Crystal & Space group & Case & Functional & Remark & Transition level below conduction band (0/-1) [eV] \\
\hline
YSbSe$_4$ & P2/c & Sb-on-Y antisite defect & ML-HSE06 & further charges may be stable & 0.1 \\
FeP$_2$N$_3$ & Cmcm & Cd-for-Fe substitution & ML-r2SCAN+rVV10 with HSE06 band edges & further charges may be stable & 0.9 \\
HgZn$_3$Te$_4$ & P-4m2 & vacant Zn site & ML-r2SCAN+rVV10 with HSE06 band edges & further charges may be stable & 1.4 \\
ZnSe$_2$O$_5$ (zinc diselenite) & Pbcn & N-for-O substitution & ML-r2SCAN with HSE06 band edges & further charges may be stable & 3.2 \\
Ba12Si7GeP16 & P1 & C on P's site & ML-HSE06 & further charges may be stable & 0.9 \\
Ni$_3$P$_2$Se$_8$ & P-3m1 & F-for-Se substitution & ML-HSE06 & further charges may be stable & 0.3 \\
NaInTe$_2$ & I-42d & In-on-Te antisite defect & ML-HSE06 & further charges may be stable & 0.5 \\
Zn2TeSe & Cm & Ni on Zn's site & ML-r2SCAN+rVV10 with HSE06 band edges & further charges may be stable & 0.8 \\
BN (boron nitride) & F-43m & H at an interstitial site & ML-HSE06 & further charges may be stable & 1.5 \\
SnSe$_2$ (tin(IV) selenide) & P-3m1 & Ga-for-Sn substitution & ML-r2SCAN+rVV10 with HSE06 band edges & further charges may be stable & 0.8 \\
Cu$_2$CdSiTe$_4$ & I-42m & P-for-Si substitution & ML-HSE06 & further charges may be stable & 0.3 \\
Hg7ZnTe8 & F-43m & Te on Zn's site & ML-DD-RSH-CAM & further charges may be stable & 0.0 \\
Hg$_2$SiTe$_4$ & P-4m2 & vacant Si site & ML-DD-RSH-CAM & further charges may be stable & 0.4 \\
BaSr3Cd2Sb4 & Cc & Cd vacancy & ML-r2SCAN+rVV10 with HSE06 band edges & further charges may be stable & 0.8 \\
LiSbF6 & R-3 & Se on F's site & ML-HSE06 & further charges may be stable & 2.0 \\
Al$_3$Cd$_4$Si$_6$Ge$_2$Sb$_{11}$ & P-1 & Ca-for-Cd substitution & ML-HSE06 & further charges may be stable & 0.0 \\
GeS$_2$ (germanium(IV) sulfide) & Pnma & N-for-S substitution & ML-r2SCAN with HSE06 band edges & further charges may be stable & 1.7 \\
Nb2Ir2GaSb & I-42d & Ge on Sb's site & ML-r2SCAN with HSE06 band edges & further charges may be stable & 1.0 \\
AgSbF$_6$ (silver hexafluoroantimonate(V)) & R-3 & vacant F site & ML-DD-RSH-CAM & further charges may be stable & 2.1 \\
NaBa$_2$Sr$_2$SiS$_4$ & P2 & vacant Sr site & ML-r2SCAN+rVV10 with HSE06 band edges & further charges may be stable & 1.3 \\
Li$_2$CaGeO$_4$ (lithium calcium germanate) & I-42m & Al-for-Ge substitution & ML-HSE06 & further charges may be stable & 4.7 \\
GaN (gallium(III) nitride) & P6$_3$mc & vacant N site & ML-r2SCAN with HSE06 band edges & further charges may be stable & 0.0 \\
BaN$_2$Ti & Pnnm & N$_{\mathrm{i}}$ center & ML-r2SCAN with HSE06 band edges & further charges may be stable & 0.8 \\
Ge$_2$Si$_2$SbAs$_3$ & C2 & Al-for-Ge substitution & ML-DD-RSH-CAM & further charges may be stable & 1.0 \\